A fitted model's guesses for materials that may not exist

We ran ML-r²SCAN on Au2GdGe2 (I4/mmm) and found that its predicted band gap is 0.00 eV.

When a-Si0.74N0.16O0.06H0.04 (2.529 g/cc) is calculated with ML-r²SCAN+rVV10 (remark: a learned potential made the glass), the formation energy E_f is -0.32 eV atom⁻¹.

When the interface between crystalline Mo3Ir and amorphous Al2O3 is calculated with ML-r²SCAN (remark: a learned potential made the glass; this method failed a lab check), the Φ_m,eff is 4.44 eV.

We ran ML-r²SCAN with HSE06 band edges on ScNi2Ga on Si(001) (remark: this method failed a lab check) and found that its barrier height Φ_Bn is 0.23 eV.